Estimates, from a fitted model

# ML-estimated energy gap [eV]; ML-estimated melting temperature T_m [K]; ML-estimated formation enthalpy per atom [eV/atom]; ML-estimated static dielectric constant; ML-estimated Debye temperature Θ_D [kelvins]
SrHoCsS3 3.73 1867 -2.2 11 248
Al0.14In0.86P 1.71 1305 -0.40 12 316
MnAlIn4S8 2.14 1262 -0.9 13 257
BaGeTeO6 [No. 149] 4.54 1702 -2.1 9 396
CuSrAs4O12 3.10 1210 -1.7 8 383
Mg2Zn0.3Co0.7Sb2 [No. 156] 0.54 1119 -0.35 26 273
GaY4AsS9 2.23 1427 -1.7 15 320
Na2CdGe1.94Si0.06Se6 [No. 9] 2.32 825 -0.69 10 174
PbKCO3F 4.37 960 -1.9 21 249
NiGaInS4 [No. 82] 1.57 1308 -0.75 10 252
Ge0.48Sn0.52Te 0.42 788 -0.25 30 169
BiNdFe2O6 1.87 1581 -2.2 40 396
SnP2O3S3 3.33 758 -1.2 11 252
GeN 2.22 1425 -0.18 10 433
NbCu3SO3 2.41 1372 -1.4 7.7 308
GePdSe3 1.59 970 -0.37 11 177
PtGaTl2Br7 2.10 619 -0.9 9 117
P0.92Te0.08 1.32 783 -0.04 12 274
Li4.7Ga0.3TeO6 4.67 1366 -2.0 10 570
GeAlNO4 [No. 62] 4.53 1242 -1.9 6.1 480
Cs0.95K0.05F [Fm-3m] 9.71 945 -2.9 8 172
NiO2S2N2 2.39 701 -0.37 5.8 303
Nb1.92Ta0.08Cu3O8 2.48 1523 -1.9 16 377
Ag2Tl1.96Ga0.04S3Se 1.29 847 -0.20 15 155